ML estimates for materials that may not exist (not calculations):

Calculations on triclinic RhSbTi in P1, no. 1 with ML-r²SCAN yield a modulus of elasticity in shear of 60 GPa.
Calculations on hexagonal ReSiTa in P-6m2, no. 187 with ML-r2SCAN+rVV10 yield a modulus of elasticity in shear of 107 GPa.
Calculations on monoclinic ordered Zr4.5Ti0.5ZnFe2Co2 in P2_1/c, no. 14 with ML-r²SCAN yield a modulus of elasticity in shear of 49 GPa.
With ML-r2SCAN+rVV10, we obtain for orthorhombic Br2FSb in Pnma, no. 62 a modulus of elasticity in shear of 7 GPa.
Calculations on Sc3AgLa8 in P3m1 with ML-r²SCAN yield a modulus of elasticity in shear of 17 GPa.
With ML-r²SCAN, we obtain for tetragonal CuPd2Sr3 in P4/mbm, no. 127 a modulus of elasticity in shear of 20 GPa.
Calculations on cubic TcZnZr2 in Fm-3m, no. 225 with ML-r²SCAN yield a modulus of elasticity in shear of 50 GPa.
With ML-r²SCAN, we obtain for monoclinic Li2S3U in C2/m, no. 12 a modulus of elasticity in shear of 26 GPa.
Calculations on cubic Te8V5 in F-43m, no. 216 with ML-r²SCAN yield a modulus of elasticity in shear of 26 GPa.
Calculations on TiNb3Pb2C2 in P3m1 with ML-r²SCAN yield a modulus of elasticity in shear of 70 GPa.
Calculations on trigonal Ca2LaS3 in P-3m1, no. 164 with ML-r²SCAN yield a modulus of elasticity in shear of 43 GPa.
With ML-r2SCAN+U, we obtain for monoclinic Ge2MnO6Zn in C2/c, no. 15 a modulus of elasticity in shear of 46 GPa.